Task: estimate the ML-HSEsol result for LiHgBSe₃ in Cc.
Answer: ion-clamped dielectric constant 6.3

Q: What does ML-r2SCAN give for AgPo3Te4Mo3P in P21/c?
A: The hole mass is 1.0 mₑ.